Surrogate-model predictions

crystal; system; method; remark; result
monoclinic HfO2; In on Hf's site next to interstitial O; ML-predicted HSE06; shallow levels aren't counted; position of the -1/-3 level above the VBM 2.7 eV
wurtzite AlN; complex of Hf at a site normally held by Al and the In_Al substitutional defect at nearest-neighbour separation; ML-predicted HSE06; shallow levels aren't counted; ε(0/-1) referenced to the valence band edge 5.14 eV